crystal & theory & γ$_{int}$ [J/m²] \\
\hline
TiAl2 on AlN(10-10) & ML-DFT (r2SCAN) & 2.13 \\
CdZnTe$_{2}$(001) with a FeB$_{4}$ overlayer & ML-DFT (r2SCAN) & 1.86 \\